Within ML-DFT (r2SCAN), amorphous ZrO2-GeO2 (47 mol% GeO2, balance ZrO2) (remark: a learned potential made the glass) is found to have a DC dielectric constant of 14.5.